Source of all values: a machine-learned model estimating the named method's output, not calculations or measurements. Some random noise has been added.

For a defect pair of Si-site Sc and Ge-site Sr in zinc-blende Si0.5Ge0.5 (an ordered alloy), the surrogate DFT-HSE06 binding energy E_b (positive = bound) for neutral pair from neutral constituents is 2.5 eV.
The surrogate DFT-r2SCAN number for the relaxed film-substrate work of separation of the Ta (110)/rhombohedral trifluoride-structured AlF₃ (11-20) boundary decorated with Mn at 4.3 atoms per nm² (remark: not checked against measurements) is 0.4 J/m².
The entry for a substitutional B atom at the boundary between SiGe (100) and a film of Nb₀.₉Ti₀.₁O₂.₄₅ (remark: an idealized interface; a learned potential made the glass) records the surrogate DFT-r2SCAN dopant segregation energy as about -0.4 eV.
The value we adopt for the surrogate r2SCAN+rVV10 interfacial work of separation of an interface holding a sheet density of 5.2e14 C atoms per cm² between Os (0001) and B-terminated aluminium diboride-structured NbB₂ (0001) (remark: this method has passed no lab check, and failed one on pairs that react) is 3.08 J/m².
For the bulk-to-interface segregation energy of the Hf_i defect at the boundary between SiGe (110) and a film of TaC (remark: an idealized interface), surrogate DFT-r2SCAN yields about -3.7 eV.
The value we adopt for the surrogate DFT-HSE06 association energy (positive if bound) for neutral pair from neutral constituents of Br on Si's site next to Cl on Si's site in diamond cubic Si (Fd-3m) is about 2.8 eV.
In the surrogate DFT-HSE06 description of a Ru_i-Sc_i pair in CdTe (cadmium(II) telluride), the binding energy of the complex (> 0 is attractive) for neutral pair from neutral constituents is 2.4 eV.
For As_{Te}-Ti_{Cd} in zinc-blende CdTe, we find the surrogate DFT-HSE06 binding energy (positive if they attract) (between neutral defects) to be about 2.0 eV.
In this work, the binding energy Eb (energy cost of separating the pair) for neutral defects for substitutional Ni on the Si site neighboring substitutional Ag on the Ge site in zinc-blende SiGe (F-43m, No. 216, an ordered alloy) at the surrogate DFT-HSE06 level is 0.6 eV.
The bulk-to-interface segregation energy for an interstitial Nb atom at the junction of ScTaO₄ and SiGe (100) (remark: an idealized interface; a learned potential made the glass), according to surrogate DFT-r2SCAN, is about -2.4 eV.
We consider the Bi (0001)/fluorite-structured CoSi₂ (110) interface after the addition of 7.5 C atoms per square nanometre (remark: this method has passed no lab check, and failed one on pairs that react), for which the surrogate r2SCAN+rVV10 relaxed interfacial work of separation is 0.35 J/m².
The surrogate DFT-HSE06 value of the binding energy of the complex (energy released on pairing) for neutral pair from neutral constituents for Mn on Ge's site next to Pd on Ge's site in diamond-cubic Ge (Fd-3m) is 0.4 eV.
